This document contains no calculations or measurements, only machine-learned estimates of what each named method would give. Some random noise has been added.

The short answer is that the ML-r2SCAN+rVV10 work of separation (relaxed, with the impurity staying on whichever surface gives the lower energy) for Al(001)/corundum-type Al2O3(0001) with 10.2 atoms of B per square nanometre between film and substrate (remark: this method failed a lab check: a work of adhesion's change between two substrates) is 0.9 J/m2.
The predicted interface segregation energy for an interface between Sc5Sn3 and Si(001) containing Zn on the Si sublattice (remark: an idealized interface), using ML-r2SCAN, is about -1.9 eV.
Modelling one Sb atom in place of a host Ge atom as a nearest neighbour of the Cu_i defect in Ge (Fd-3m) (remark: all defects neutral) with ML-HSE06, one finds that the defect-pair binding energy is about 0.23 eV.
Turning to one As atom in place of a host W atom as a nearest neighbour of Cl substituting for S in WS2 (P63/mmc), the ML-HSE06 neutral-state binding energy amounts to about 2.0 eV.
In the ML-r2SCAN description of the BeAu (relaxed from COD 1510595)/Si(001) heterointerface hosting Sb occupying one Si site (remark: an idealized interface), the dopant segregation energy (positive if the dopant prefers the semiconductor interior to every interface site) is -1.32 eV.
Checked the ML-HSE06 pair binding energy for an extra O atom between lattice sites directly beside a substitutional Zr atom in germanium (remark: all defects neutral) and got 2.1 eV.
ML-HSE06 | an added Zn atom on top of the layer adjacent to one C atom adsorbed on the sheet in monolayer MoS2 (remark: all defects neutral) | binding energy | 2.4 eV
In the case of the Cr(110)/Ti-ended Mn5Si3-type Ti5Si3(0001) stack with 2/3 ML of N between the layers (remark: not checked against measurements), the relaxed work of adhesion from ML-r2SCAN is 3.46 J/m2.
